Surrogate-model predictions

According to ML-estimated HSE06, the V_In-Cr_i pair in InGaZnO4 (space group P2/m) (an ordered alloy) has a charge-conserving binding energy for v_In(-2) + Cr_i(+3) → v_In–Cr_i(+1) of 5.64 eV. According to surrogate HSE06, arsenic replacing a hafnium atom paired with a lanthanum atom occupying a hafnium site in hafnon (HfSiO4) (remark: shallow levels aren't counted) has a ε(+2/+1) − E_V of 0.02 eV. At the ML-HSE06 level, the Mg_La substitutional defect as a nearest neighbour of P occupying one La site in hexagonal La2O3 (remark: shallow levels aren't counted) shows a transition level above valence band (+1/-1) of 3.9 eV. At the surrogate HSE06 level, the Ba-on-Ga substitution adjacent to Li occupying one Ga site in beta-Ga2O3 shows a binding energy in the neutral charge state of 2.32 eV. At the surrogate HSE06 level, the nearest-neighbour pair of an empty Ga lattice site and a single La atom replacing Ga in zinc-blende GaAs (space group F-43m) shows a binding energy (positive if they attract) (La_Ga(0) + v_Ga(-2) → La_Ga–v_Ga(-2)) of 0.52 eV. According to ML-predicted HSE06, the C_N-Zn_Al pair in wurtzite AlN (remark: shallow levels aren't counted) has a ε(+4/+3) measured down from the conduction band edge of 4.75 eV. According to ML-predicted HSE06, the +2 state of diffusing Re interstitials in LaAlO3 (space group R-3c) (rhombohedral) has a long-range migration barrier of 2 eV. At the ML-predicted HSE06 level, a nearest-neighbor pair of interstitial N and La replacing an In atom in zinc-blende InP shows a binding energy with pair and constituents neutral of 0.34 eV. According to ML-HSE06, one N atom in place of a host S atom in the first coordination shell of a vacancy left by a missing S atom in bulk 2H-MoS2 has a binding energy when E_F lies at the valence band's top of 0.76 eV. According to ML-estimated HSE06, a Sc_Al substitution beside N substituting for O in θ-Al2O3 (remark: shallow levels aren't counted) has a +1/0 level relative to the VBM of 1.42 eV. According to surrogate HSE06, the C_O-Y_Ge complex in quartz-type GeO2 has a binding energy (attraction positive) for C_O(+2) + Y_Ge(+1) → C_O–Y_Ge(+3) of 3.79 eV. At the estimated HSE06 level, interstitial H next to interstitial O in wurtzite GaN (space group P63mc) shows a pair binding energy (H_i(+1) + O_i(-2) → H_i–O_i(-1)) of 2.1 eV. According to surrogate HSE06, arsenic in place of one fluorine atom beside substitutional aluminum on the calcium sublattice in CaF2 (space group Fm-3m) (remark: shallow levels aren't counted) has a ε(0/-1) referenced to the valence band edge of 5.32 eV. According to ML-estimated HSE06, a complex of Sn at a Zn site and a H_i interstitial in zinc-blende ZnS has a fixed-charge binding energy (q = +3) of -0.89 eV. According to ML-estimated HSE06, the Fe_Al substitutional defect in the first coordination shell of Cu substituting for Al in zinc-blende AlAs (remark: shallow levels aren't counted) has a E_C − ε(-2/-3) of 0.33 eV. According to ML-predicted HSE06, a complex of Ta at a C site and Ti substituting for C in 3C-SiC (remark: shallow levels aren't counted) has a +3/+2 thermodynamic level (from VBM) of 0.33 eV. According to ML-estimated HSE06, interstitial C paired with Be substituting for In at nearest-neighbour distance in bixbyite In2O3 (space group Ia-3) has a binding energy when E_F lies at the conduction band's bottom of 2.27 eV. According to surrogate HSE06, the 1NN complex of Te at a site normally held by O with Mo on the Zr sublattice in monoclinic ZrO2 has a binding energy associated with Mo_Zr(0) + Te_O(0) → Mo_Zr–Te_O(0) of 0.63 eV. At the ML-predicted HSE06 level, a complex of S in place of one O atom and a Na interstitial in zircon (ZrSiO4) shows a complex binding energy with E_F at mid-gap of 0.17 eV. At the ML-predicted HSE06 level, an interstitial Li atom as a nearest neighbour of a vacancy on the O sublattice in tetragonal SrTiO3 shows a neutral-state association energy of -0.04 eV. At the ML-predicted HSE06 level, the Nb_Zn-Zr_Zn complex in zinc-blende ZnSe shows a binding energy (positive if they attract) (Fermi level at the conduction band's bottom) of -0.01 eV. According to ML-estimated HSE06, a N interstitial complexed with a vanadium interstitial in diamond cubic Si (space group No. 227) has an association energy (> 0 is attractive) for neutral defects of 2.41 eV. According to surrogate HSE06, the interstitial Se atom in charge state -2 in TiO2 (space group I41/amd) (anatase) has a hopping barrier for long-range diffusion of 1.12 eV. At the estimated HSE06 level, interstitial Mn beside Ag in place of one Hf atom in monoclinic HfO2 (remark: shallow levels aren't counted) shows a transition level above valence band (-1/-2) of 3.6 eV. At the ML-predicted HSE06 level, a Se_Si substitution paired with the Si vacancy in zinc-blende SiGe (an ordered alloy) shows a fixed-charge binding energy (q = +1) of 0.96 eV. According to surrogate HSE06, Mg on Zr's site next to Zn on Hf's site in HfZrO4 (space group Pc) (an ordered alloy) (remark: shallow levels aren't counted) has a location of ε(+1/0) above the valence band edge of 0.62 eV. At the ML-predicted r2SCAN level, N migration by the interstitial mechanism in MgO (space group Fm-3m) (rock-salt, charge -3) shows a migration barrier of 2.05 eV. According to ML-HSE06, calcium substituting for silicon paired with an O_i interstitial in alpha-quartz SiO2 has a stabilization energy of the pair in Ca_Si(-2) + O_i(0) → Ca_Si–O_i(-2) of 0.96 eV. At the ML-predicted HSE06 level, the 1NN complex of substitutional N on the Se site with one Mg atom in place of a host W atom in 2H-WSe2 (space group P63/mmc) shows an energy gain upon Mg_W(-1) + N_Se(0) → Mg_W–N_Se(-1) of 0.63 eV. At the surrogate HSE06 level, Ba on the In sublattice and a vacancy left by a missing In atom side by side in CuAu-I ordered InGaAs2 (an ordered alloy) (remark: shallow levels aren't counted) shows a transition level above valence band (-1/-2) of 0.49 eV. According to estimated HSE06, a complex of C at a Ge site and a Fe interstitial in diamond-cubic Ge (space group Fd-3m) has a binding energy of the neutral pair of 0.11 eV. At the ML-HSE06 level, a nearest-neighbor pair of a vacancy on the Cu site and an Ag atom occupying a Cu site in cuprite Cu2O shows an association energy for Ag_Cu(0) + v_Cu(-1) → Ag_Cu–v_Cu(-1) of 0.24 eV.